Neural-network predictions for possibly hypothetical materials (not calculations):

crystal; space group; system; theory; remark; defect formation enthalpy at mid-gap EF under the growth conditions most favourable to the defect [eV]
GaAl2P3; Cc; Zn on Ga's site; an ML model of the study of a defect (r2SCAN, against HSE06's band edges); further charges may be stable; 0.25